Estimates for ideal, clean interfaces

crystal, functional, remark, result
Mg(0001) on top of LaPO₄(001), ML-predicted r2SCAN+rVV10, this method failed a lab check: a work of adhesion's change between two substrates, ideal work of separation (W_sep) 0.7 J/m²
P42/mnm RuO2(110) on Pnma SrH2(001), ML-predicted r2SCAN+rVV10, this method failed a lab check: work of separation, separation work 2 J/m²